The following values are all machine-learning estimates of the named functional's results, rather than calculations or measurements. Some random noise has been added.

The total complex binding energy (summed formation energies of the neutral constituents minus that of the neutral cluster) that ML-estimated hybrid DFT (HSE06) assigns to a complex of one vacancy and one Se and three C on adjoining lattice sites in α-Ge is about 3.2 eV.
Result for a magnesium–zinc defect pair (Mg_In–Zn_In) in zinc-blende InP, ML-estimated hybrid DFT (HSE06) level, binding energy (positive if they attract) (between neutral defects): 0.42 eV.
ML-estimated hybrid DFT (HSE06) puts the trap binding energy (last interstitial only, all species neutral, positive if trapped) for a single F interstitial held at the dopant-decorated vacancy Mg3V in diamond-cubic Ge (Fd-3m) at 4.1 eV.
ML-estimated r2SCAN+rVV10 | an interface holding F at 3.4 atoms per nm² between CuZn(110) and Mo$_2$C(111) (ζ-Fe2N structure) (remark: this method has passed no lab check, and failed one on pairs that react) | relaxed film-substrate work of separation | 1.72 J/m²
For reference, the ML-estimated hybrid DFT (HSE06) binding energy (positive if they attract) (between neutral defects) for a complex of a platinum-for-silicon substitution and a calcium-for-germanium substitution (PtSi–CaGe) in zinc-blende SiGe (chemically ordered alloy) is about 1.7 eV.
The binding energy (positive if they attract) (between neutral defects) obtained with ML-estimated hybrid DFT (HSE06) for the Bi_{O}–Cl_{O} complex in cassiterite (tin dioxide) is 0.8 eV.
ML-estimated hybrid DFT (HSE06) puts the E_bind (> 0 is attractive) for neutral defects for a Si–Ru defect pair (Si_O–Ru_i) in anatase titania at 2.4 eV.
ML-estimated DFT (r2SCAN) energy of segregation (dopant at the optimal interface site minus dopant in the semiconductor) for the Zn_i defect at the interface of a-Lu$_{0.8}$Ti$_{0.2}$O$_{1.6}$ on Si(001) (remark: an idealized interface; a learned potential made the glass): about -0.95 eV.
For reference, the ML-estimated hybrid DFT (HSE06) pairing energy (positive means attraction) for neutral pair from neutral constituents for a pair made of Mo in an interstitial position and a substitutional Mg atom in Si-I is about 1.8 eV.
